ML estimates for real and hypothetical materials (not first-principles results):

ML-r²SCAN run on Sc6K2Se9 (P-31m), (0001) surface finished: surface formation energy = 0.3 J/m²